Estimates from a network trained on simulations for materials that may not exist

compound	space group	functional	remark	highest-frequency Γ mode without LO–TO splitting [cm⁻¹]
Ca2MgWO6	P21/c	ML-HSE	without LO-TO splitting	848
MoMgF6	R-3	ML-r2SCAN+U	without LO-TO splitting	641
YCaAsS	R3m	ML-r2SCAN+rVV10	without LO-TO splitting	264
Cr7Na3Ra6S18	Aea2	ML-r²SCAN	without LO-TO splitting	411
CuKGeS3	C2/c	ML-HSEsol	without LO-TO splitting	441
Pb3O5S	Cmc21	ML-r2SCAN+rVV10	without LO-TO splitting	1020
Mg3Se2S	P63/mmc	ML-r2SCAN+rVV10	without LO-TO splitting	365
cubic CaKCl3	-	ML-r2SCAN+U	without LO-TO splitting	283
Cs3HSe2O8 phase III	-	ML-r2SCANh	without LO-TO splitting	1622
SnCaSb2S6	C2/c	ML-r²SCAN	without LO-TO splitting	346
CdCO3	P-1	ML-r²SCAN	without LO-TO splitting	1490
CuMgO2	P4/mmm	ML-PBEsol+U	without LO-TO splitting	539